Predictions of a model fitted to DFT for possibly hypothetical materials (not simulated directly):

According to ML-r2SCAN+U, a (10-14)-oriented PbBiCrTiO6 surface (space group R3, No. 146) has a specific surface energy of 1.02 J/m2.
According to ML-r2SCAN, Ni in dilute solid solution in fcc Cu has an E_sol relative to the pure solute element of 0.08 eV.
According to ML-r2SCAN+rVV10 with HSE06 band edges, P42/mnm TaO2(110) on R-3m B6O(0001) (remark: this method failed a lab check) has a Schottky barrier height for electrons of 0.36 eV.
According to ML-r2SCAN, the calcium zirconium germanide CaZrGe (space group P4/nmm, No. 129) has an E_form of -0.66 eV/atom.
According to ML-r2SCAN, the scandium manganese aluminum silicide ScMnAl2Si2 (space group P63/mmc, No. 194) has a free-carrier plasma frequency of 2.40 eV.
According to ML-r2SCAN, a neutral oxygen vacancy in Ca2B2O5 (space group Ima2, No. 46) (μ_O at the O-rich limit) has a formation enthalpy of 6.18 eV.
According to ML-r2SCAN+U, the (100) surface of Y2Mn2O7 (space group Fd-3m) (from the bulk band edges) has an ionization potential (IP) of 5.42 eV.
At the ML-r2SCAN level, K6Ta4O10·4H2O (space group P-1, No. 2) shows an εs of 9.8.
According to ML-r2SCAN, the (121) surface of Be2Cd9Ge2As10 (space group Pcca) has an ionization potential (IP) of 4.89 eV.
At the ML-r2SCAN level, RbLuP2O7 (space group P21/c) shows an E_form of -2.90 eV/atom.
According to ML-DD-RSH-CAM, an oxygen vacancy in strontium lanthanum oxide SrLa2O4 (space group Fd-3m, No. 227) (remark: further charges may be stable) has a charge-state transition level (+/0) referenced to the VBM of 5.14 eV.
According to ML-r2SCAN, a largely disordered BeW electrode on a-HfO2, interfacial oxygen 4.5 nm⁻² (remark: a learned potential made the glass) has an unrelaxed work of adhesion of 3.13 J/m2.
According to ML-r2SCAN, Na2Li4Te6O15 (space group Pbcn, No. 60) has an effective mass of electrons of 1.93 m₀.
At the ML-r2SCAN+rVV10 level, a-SnInGaZnOx (Sn:In:Ga:Zn = 61:19:14:6) (remark: a learned potential made the glass) shows a modulus of elasticity in tension of 124 GPa.
At the ML-r2SCAN level, SmMg2Cu9 intermetallic (space group P63/mmc, No. 194) (remark: 4f levels left out) shows an estimated band gap Eg of 0.00 eV.
At the ML-r2SCAN+U level, Mn2GeSO8 (space group P-3m1) (at 300 K) shows a monoisotopic lattice thermal conductivity of 4.8 W m⁻¹ K⁻¹.